These calculated values have been blurred a little, so none is exact

compound	symmetry	system	theory	remark	result
LiTaO3	R3c	Mn in interstitial configuration in the +2 charge state, rhombohedral, unpaired electrons: 5	approximate r2SCAN	-	diffusion barrier (in all three dimensions) 2.59 eV
SnO2	P42/mnm	Sn-site Hf with an adjacent Sn vacancy in charge state -4, rutile	approximate r2SCAN	r2SCAN's barrier changed by -0.36 eV from the smaller supercell to the larger, so it may not be converged in the cell's size	kinetic barrier to long-range diffusion (along [0 0 1]) 3.57 eV
monoclinic HfO2	-	+3 state of the N interstitial	approximate r2SCAN	-	migration barrier (within the (1 0 0) plane) 2.42 eV
3C-SiC	-	interstitial Mo in the 0 charge state	approximate r2SCAN	-	activation energy for migration (in all three dimensions) 2.18 eV
zinc-blende ZnTe	-	vacancy-mediated As_Te (V_Te partner) with charge -1	approximate r2SCAN	-	migration barrier (in all three dimensions) 1.39 eV
Ti	P63/mmc	Mg substituting Ti and migrating via a Ti vacancy, hcp	approximate r2SCAN	-	migration barrier (within the (0 0 1) plane) 0.44 eV
fcc Ag	-	N(i)	approximate r2SCAN	-	migration barrier (in all three dimensions) 0.64 eV
zinc-blende AlAs	-	Hf in interstitial configuration carrying total charge +1, unpaired electrons: 3	approximate r2SCAN	If the spin changes on the way, to 1 unpaired electrons, the barrier in r2SCAN could be as low as 1.39 eV	migration barrier (in all three dimensions) 1.63 eV
ZrO2	P21/c	0 state of the interstitial Ni atom, monoclinic	approximate HSE06	-	hopping barrier for long-range diffusion (within the (1 0 0) plane) 1.26 eV
WS2	P63/mmc	F_int in the -1 charge state, bulk 2H	approximate r2SCAN	r2SCAN's barrier changed by -0.12 eV from the smaller supercell to the larger, so it may not be converged in the cell's size	diffusion barrier (within the (0 0 1) plane) 1.46 eV
GaAs	F-43m	interstitially diffusing Zr with charge +1, zinc-blende, unpaired electrons: 3	approximate r2SCAN	If the spin changes on the way, to 1 unpaired electrons, the barrier in r2SCAN could be as low as 1.26 eV	migration energy (in all three dimensions) 2.23 eV
zinc-blende CdTe	-	interstitial Mo atom [+1], unpaired electrons: 5	approximate r2SCAN	-	migration enthalpy (in all three dimensions) 0.16 eV
Rh	-	N on interstitial sites, fcc	approximate r2SCAN	-	kinetic barrier to long-range diffusion (in all three dimensions) 1.44 eV
wurtzite GaN	-	Sb in interstitial configuration with charge -1	approximate r2SCAN	In r2SCAN a form with the displaced host atom further from the guest, or the host further rearranged, lies up to 0.3 eV below the lowest compact form	migration barrier (within the (0 0 1) plane) 2.14 eV
MoS2	-	H_i, q = +1, bulk 2H	approximate r2SCAN	-	migration enthalpy (within the (0 0 1) plane) 0.59 eV
wurtzite AlN	-	interstitial S atom with charge -2	approximate HSE06	r2SCAN's barrier changed by +0.35 eV from the smaller supercell to the larger, so it may not be converged in the cell's size	migration barrier (within the (0 0 1) plane) 1.1 eV
In0.5Ga0.5As, with In and Ga in alternate (001) planes (the real alloy is mostly random)	-	Cl on interstitial sites carrying total charge -1	approximate r2SCAN	The lowest form's or the saddle's largest moves, in the smaller cell and then in HSE06, add up to over 0.8 Å, so HSE06's value is less sure	rate-limiting migration barrier (within the (0 0 1) plane) 0.4 eV
θ-Al2O3	-	-1 state of the interstitial Br atom	approximate r2SCAN	In r2SCAN a form with the displaced host atom further from the guest, or the host further rearranged, lies up to 0.5 eV below the lowest compact form	rate-limiting migration barrier (along [0 1 0]) 1.08 eV
Si	-	0 state of Al_Si with a neighbouring V_Si, diamond-cubic, unpaired electrons: 1	approximate HSE06	-	migration enthalpy (in all three dimensions) 1.45 eV
cubic BN	-	Ge interstitial carrying total charge 0	approximate HSE06	-	energy barrier for diffusion (excluding formation) (in all three dimensions) 6.08 eV
orthorhombic Si2N2O	-	interstitially diffusing C, q = 0	approximate HSE06	At the highest saddle the closed shell isn't the lowest electronic state	migration barrier (in all three dimensions) 3.53 eV
zinc-blende GaP	-	mobile interstitial N with charge -1	approximate r2SCAN	-	rate-limiting migration barrier (in all three dimensions) 2.22 eV
GeO2	P3121	H atom at an interstitial site with charge +1, α-quartz	approximate r2SCAN	-	migration barrier (in all three dimensions) 0.13 eV
wurtzite BeO	-	As on interstitial sites carrying total charge -1	approximate r2SCAN	-	rate-limiting migration barrier (in all three dimensions) 0.46 eV